Machine-learning estimates, not calculations

* Y2O3, Hf atom at an interstitial site carrying total charge +2, bixbyite: ML-r2SCAN kinetic barrier to long-range diffusion 2.03 eV